Y3Mo electrode on a-HfO2 by ML-r²SCAN (remark: a learned potential made the glass) => unrelaxed Wad 3.56 J m-2